Surrogate-model predictions

tetragonal Fe2B(001) on top of tetragonal Ta2Ni(101) was studied in estimated r2SCAN+rVV10, where its work per unit area to separate the interface into two free surfaces equals 5 J/m².
orthorhombic Pt2Ge3(201) on top of hexagonal Ti3Se4(10-10) was studied in estimated r2SCAN+rVV10, where its work per unit area to separate the interface into two free surfaces equals 1.7 J/m².
Within estimated r2SCAN+rVV10, fcc Ni(100) on top of rhombohedral Ga2O3(10-11) (remark: this method failed a lab check: work of separation) is found to have a work per unit area to separate the interface into two free surfaces of 2.4 J/m².
anti-ThCr2Si2-type Gd2BiO2(001) on top of tetragonal TaO2(110) was studied in estimated r2SCAN+rVV10, where its work per unit area to separate the interface into two free surfaces equals 2.5 J/m².
tetragonal Ir3Si(110) on top of monoclinic As2Te3(001) was studied in estimated r2SCAN+rVV10 (remark: this method failed a lab check: work of separation), where its work per unit area to separate the interface into two free surfaces equals 3.1 J/m².
Within estimated r2SCAN+rVV10, hexagonal YCu5(11-21) on top of orthorhombic RuB2(001) is found to have a work per unit area to separate the interface into two free surfaces of 4 J/m².
cubic C(100) on top of antiperovskite K3AuO(110) was studied in estimated r2SCAN+rVV10, where its work per unit area to separate the interface into two free surfaces equals 1.1 J/m².
Within estimated r2SCAN+rVV10, Fd-3m La2Sn2O7(100) on P-43m Cu3TaS4(100) is found to have a work per unit area to separate the interface into two free surfaces of 1.3 J/m².